Task: estimate the ML-r2SCAN result for the (111) facet of cubic Li$_{3}$SN (#221).
Answer: γ$_{surf}$ 0.51 J m-2

Q: What does ML-r2SCAN give for SrGaAlSiN4 (P31, No. 144)?
A: The ε$_{∞}$ (r2SCAN) is 4.77.